Calculated results with some random noise added

Calculations on the +1 state of interstitially diffusing Au in ZrSiO4 in I41/amd (zircon-type) with approximate r2SCAN yield a long-range migration barrier (along [0 0 1]) of 0.05 eV.